Estimates, from a fitted model

# ML-estimated heat of formation [eV/atom]; ML-estimated characteristic Debye temperature [K]; ML-estimated temperature of fusion [K]
Ca3 P2 S8 | -1.39 310 1266
tantalum nickel oxide (Ta2NiO4) (Fd-3m) | -2.38 390 1951
NiI | -0.23 160 927
sodium nickel bromide (NaNiBr3) | -1.13 160 833
TiAg2 | -0.03 280 1330
ordered Mg0.5Zn0.5 | -0.12 350 830
BeSb2 | -0.04 300 1008
Cs3PdAg2Br3Cl6 | -1.24 140 704
lanthanum silicide (La3Si7) | -0.63 370 1688
Ge2 Mg1 O6 Sr1 | -2.59 470 1653
Mg(GaH4)2 | 0.00 270 329
Br1 C9 Cr6 Mg2 N19 | -0.28 470 1293
GdCo intermetallic (Pm-3m) | -0.17 240 1316
As2 O7 Pb2 (Fd-3m) | -1.44 280 1133
GeC | 0.12 740 2030
Cu1 N2 O5 Se1 (C2/c) | -0.33 250 568